Values estimated by a neural network for possibly hypothetical materials

monoclinic LaIn3Te2AsPt (#14) / ML-DFT (r2SCAN) / estimated energy band gap: 0.00 eV
Pm-3m CoAl(110) grown on P63mc CdS(10-10) / ML-r2SCAN+rVV10 (remark: this method failed a lab check) / work of separation per unit area: 1.38 J m⁻²
orthorhombic barium magnesium sulfide BaMgS2 (#63), neutral S vacancy (VS), under sulfur-rich conditions / ML-r2SCAN+rVV10 / energy of formation: 4.56 eV
trigonal Pt7Ru7Ta4SeN (#162) / ML-r2SCAN+rVV10 / ΔH_f: -0.51 eV atom⁻¹
Cs9SbAu3Cl10 (Immm) / ML-r2SCAN+rVV10 / conduction-band effective mass: 2.36 m0
monoclinic stannous tungstate (SnWO4) (#14) / ML-DFT (r2SCAN) / total (electronic + ionic) dielectric constant: 33.1
tetragonal Pd9Ge2As (#123) / ML-DFT (r2SCAN) / estimated energy band gap: 0.00 eV
Pd(001)/B-ended rhombohedral MoB2-structured MoB2(0001) interface / ML-r2SCAN+rVV10 (remark: this method failed a lab check) / interface separation energy: 4.09 J m⁻²
hexagonal zirconium (Zr) (#191), dilute Ti dopant / ML-DFT (r2SCAN) / solution energy relative to the elemental solute: 0.26 eV
monoclinic strontium aluminum tantalum oxide SrAlTaO5 (#15), vanadium replacing Ta, under the most favorable growth conditions for the defect / ML-r2SCAN with HSE06 band edges (remark: further charges may be stable) / midgap formation energy: 1.10 eV
triclinic Hg3BaAs6O18Br2 (#2) / ML-r2SCAN+rVV10 / compression modulus: 51.6 GPa
rhombohedral lithium silver tantalum oxide LiAg3Ta4O12 (#161), Ni replacing Li (NiLi) / ML-r2SCAN with HSE06 band edges (remark: further charges may be stable) / E(+1/0) - E_VBM: 3.01 eV
Fm-3m LuN(100) grown on Pm-3m CsPbF3(100), coincidence cell 2 / ML-r2SCAN+rVV10 (remark: this method failed a lab check) / work of separation per unit area: 0.94 J m⁻²
amorphous Ca49Al40Pb11 oxide / ML-r2SCAN+rVV10 (remark: a learned potential made the glass) / density: 3.78 g cm⁻³
RhBi3 (P21/c), (031) surface / ML-r2SCAN+rVV10 / work function Φ: 4.09 eV
monoclinic Ti-Au-Al compound TiAu6Al (#12), (310) surface / ML-DFT (r2SCAN) / surface energy σ: 1.08 J m⁻²